Estimates for ideal, clean interfaces

ML-r2SCAN+rVV10 run on CoPt(001) (P4/mmm) covered by MoP2(021) (Cmc21) finished: interfacial work of separation = 3.7 J/m^2
ML-r2SCAN+rVV10 run on Ta2Se(001) (P4/nmm) covered by HfB2(11-20) (P6/mmm) finished: interfacial work of separation = 1.1 J/m^2
ML-r2SCAN+rVV10 run on Sc2Si2O7(110) (C2/m) covered by HfSi(001) (Pnma) (remark: this method failed a lab check: work of separation) finished: interfacial work of separation = 1.2 J/m^2
ML-r2SCAN+rVV10 run on Nb4AlC3(0001) (P63/mmc) covered by NbB(111) (Cmcm) finished: interfacial work of separation = 5 J/m^2
ML-r2SCAN+rVV10 run on BaF2(110)–Zn(0001) interface (remark: this method failed a lab check: a work of adhesion's change between two substrates) finished: interfacial work of separation = 0.4 J/m^2
ML-r2SCAN+rVV10 run on Sn-terminated SrSnO3(010)–Al(001) interface (remark: this method failed a lab check: a work of adhesion's change between two substrates) finished: interfacial work of separation = 2.3 J/m^2
ML-r2SCAN+rVV10 run on La4Ti3O12(10-14) (R-3) covered by LaAlO3(01-12) (R-3c) finished: interfacial work of separation = 2.4 J/m^2
ML-r2SCAN+rVV10 run on Ba4Ta2O9(0001) (P63/m) covered by MoGe2(001) (Pnma) (remark: this method failed a lab check: work of separation) finished: interfacial work of separation = 0.7 J/m^2
ML-r2SCAN+rVV10 run on WC(11-20) (P-6m2) covered by HfSi(210) (Pnma) finished: interfacial work of separation = 3.9 J/m^2
ML-r2SCAN+rVV10 run on NiTe2(0001) (P-3m1) covered by Ni2B(101) (I4/mcm) finished: interfacial work of separation = 2 J/m^2
ML-r2SCAN+rVV10 run on BiInO3(110) (Pna21) covered by Ar(100) (Fm-3m) finished: interfacial work of separation = 0.2 J/m^2
ML-r2SCAN+rVV10 run on Fm-3m Al(110) on P63mc CdBr2(0001) [4H polytype] (remark: this method failed a lab check: work of separation) finished: interfacial work of separation = 0.3 J/m^2
ML-r2SCAN+rVV10 run on R-3c Ga2O3(0001) on I-42d CuBS2(103) finished: interfacial work of separation = 0.8 J/m^2
ML-r2SCAN+rVV10 run on Fm-3m Li2O(111) on R-3 ScCl3(0001) finished: interfacial work of separation = 0.3 J/m^2
ML-r2SCAN+rVV10 run on KF(100) (Fm-3m) covered by TiSi2(010) (Cmcm) (remark: this method failed a lab check: work of separation) finished: interfacial work of separation = 0.4 J/m^2
ML-r2SCAN+rVV10 run on P4/mmm BaNb4O6(100) on P-6m2 TaN(10-10) finished: interfacial work of separation = 3.6 J/m^2
ML-r2SCAN+rVV10 run on BN(110) (F-43m) covered by CuAlS2(110) (I-42d) finished: interfacial work of separation = 0.9 J/m^2
ML-r2SCAN+rVV10 run on I-42d AgAlTe2(110) on R-3m Sr2NI(10-14) finished: interfacial work of separation = 0.7 J/m^2
ML-r2SCAN+rVV10 run on C2/m TiO(20-1) on Fm-3m SrCl2(111) (remark: this method failed a lab check: work of separation) finished: interfacial work of separation = 0.4 J/m^2
ML-r2SCAN+rVV10 run on P21/m TaS3(10-2) on P-6m2 NbN(10-12) finished: interfacial work of separation = 2.3 J/m^2
ML-r2SCAN+rVV10 run on zinc blende-structured BN(110)–Mo(110) interface (remark: this method failed its lab check) finished: interfacial work of separation = 2.7 J/m^2
ML-r2SCAN+rVV10 run on YCu5(0001) (P6/mmm) covered by Ti6O(0001) (P-31c) finished: interfacial work of separation = 4.3 J/m^2
ML-r2SCAN+rVV10 run on MoTe2(0001) (P63/mmc) covered by Rh(111) (Fm-3m) (remark: this method failed a lab check: work of separation) finished: interfacial work of separation = 1.6 J/m^2
ML-r2SCAN+rVV10 run on HoMg(100) (Pm-3m) covered by BaNbO3(100) (Pm-3m) finished: interfacial work of separation = 2.8 J/m^2
ML-r2SCAN+rVV10 run on I-42d CuInSe2(110) on Cmcm TlI(111) finished: interfacial work of separation = 0.3 J/m^2
ML-r2SCAN+rVV10 run on Cr3C(001) (Pnma) covered by TiTe2(0001) (P-3m1) finished: interfacial work of separation = 2 J/m^2
ML-r2SCAN+rVV10 run on Mo(110) (Im-3m) covered by LaRh2(110) (Fd-3m) finished: interfacial work of separation = 4.2 J/m^2
ML-r2SCAN+rVV10 run on TiSi2(001) (Cmcm) covered by TaN(10-11) (P-6m2) finished: interfacial work of separation = 3.6 J/m^2
ML-r2SCAN+rVV10 run on Al(001) on GeO2(100) (rutile structure) (remark: this method failed a lab check: a work of adhesion's change between two substrates) finished: interfacial work of separation = 1.9 J/m^2
ML-r2SCAN+rVV10 run on Bi2Al4O9(010) (Pbam) covered by TiGa3(001) (I4/mmm) (remark: this method failed a lab check: work of separation) finished: interfacial work of separation = 1.5 J/m^2
ML-r2SCAN+rVV10 run on C2/m NbSb2(001) on R-3m LaSb5O12(10-14) (remark: this method failed a lab check: work of separation) finished: interfacial work of separation = 2.6 J/m^2
ML-r2SCAN+rVV10 run on Y2C3(110) (I-43d) covered by ZrTe3(001) (P21/m) finished: interfacial work of separation = 1.8 J/m^2